Machine-learning estimates, not calculations

4H-SiC, Pd_C–Ni_Si center | estimated HSE06 hybrid DFT | pairing energy (energy released on pairing) for neutral pair from neutral constituents 2.74 eV
HfO2 [Pca21], Ta_Hf–Cu_Hf center | ML-HSE06 hybrid DFT | pairing energy (energy released on pairing) for Fermi level at the host's own trapped hole's level 0.17 eV
hexagonal GaN, S_N–Cl_N center | ML-predicted HSE06 hybrid DFT | pairing energy (energy released on pairing) for neutral pair from neutral constituents 0 eV